Within ML-DFT (r2SCAN), Ba2Mn6Fe3F25 (#174) is found to have a predicted band-gap energy of 0.71 eV.